Calculated results with some random noise added

{"compound": "monoclinic HfO2", "space_group": "P21/c", "system": "S on O's site next to Ta on Hf's site", "method": "approximate hybrid DFT (HSE06)", "remark": "a level of S_O–Ta_Hf may be missing", "binding energy Eb for Fermi level in the middle of the gap (positive if bound) [eV]": 0.19}
{"compound": "4H-SiC", "system": "As–Ga complex (As_Si–Ga_Si)", "method": "approximate hybrid DFT (HSE06)", "binding energy Eb for neutral defects (positive if bound) [eV]": 3.47}